Estimates from a network trained on simulations (not calculations)

Ag₅GeRuRh₂Au₂ [I4/mmm] | ML-r²SCAN | interband imaginary permittivity ε″ at 0.5 eV: 67
Y5IrS4 [I4/m] | ML-r2SCAN+rVV10 | interband imaginary permittivity ε″ at 0.5 eV: 47
NdNiGe₃ [Cmm2] | ML-r²SCAN | interband imaginary permittivity ε″ at 0.5 eV: 46
Y2NiIr3Si4 [P-4m2] | ML-r²SCAN | interband imaginary permittivity ε″ at 0.5 eV: 67
NiPtBi [P4/nmm] | ML-r²SCAN | interband imaginary permittivity ε″ at 0.5 eV: 70
Sr₂Pd₃Pt₄Si [P4̄m2] | ML-r²SCAN | interband imaginary permittivity ε″ at 0.5 eV: 60
GaCuNi3Ir3 [Pmm2] | ML-r²SCAN | interband imaginary permittivity ε″ at 0.5 eV: 120
InSSe₃ [P2₁/m] | ML-r2SCAN+rVV10 | interband imaginary permittivity ε″ at 0.5 eV: 1.8
CrOsCuSi [F4̄3m] | ML-r²SCAN | interband imaginary permittivity ε″ at 0.5 eV: 18
Sr₂MgCoAg [P4/mmm] | ML-r2SCAN+rVV10 | interband imaginary permittivity ε″ at 0.5 eV: 52
Nb₆CrRu [I4/mmm] | ML-r²SCAN | interband imaginary permittivity ε″ at 0.5 eV: 90
Sc₃Zn₁₀In₃Co₄ [P6₃/mmc] | ML-r²SCAN | interband imaginary permittivity ε″ at 0.5 eV: 82
La₂YCoBi [P4/mmm] | ML-r2SCAN+rVV10 | interband imaginary permittivity ε″ at 0.5 eV: 31
Rh₃IrGe₄ [Pm] | ML-r²SCAN | interband imaginary permittivity ε″ at 0.5 eV: 17
Hf2ZrAl2 [P4mm] | ML-r²SCAN | interband imaginary permittivity ε″ at 0.5 eV: 47
VCr₅Si₂ [R3̄m] | ML-r²SCAN | interband imaginary permittivity ε″ at 0.5 eV: 41
BaCe₂O₄ [Cmcm] | ML-r²SCAN | interband imaginary permittivity ε″ at 0.5 eV: 4.5
Y5Ti [P4/mmm] | ML-r²SCAN | interband imaginary permittivity ε″ at 0.5 eV: 45
La₄Pd [Imma] | ML-r²SCAN | interband imaginary permittivity ε″ at 0.5 eV: 91
Ti₂PdPt₅ [Pbam] | ML-r²SCAN | interband imaginary permittivity ε″ at 0.5 eV: 15
TaTi₅Ge₂ [P4̄m2] | ML-r²SCAN | interband imaginary permittivity ε″ at 0.5 eV: 75
Sr2Ir3CuSn4 [P-4m2] | ML-r²SCAN | interband imaginary permittivity ε″ at 0.5 eV: 82
MgSc2Nb [P4/mmm] | ML-r²SCAN | interband imaginary permittivity ε″ at 0.5 eV: 65
Sc₄SnSe₂S [P2/m] | ML-r²SCAN | interband imaginary permittivity ε″ at 0.5 eV: 28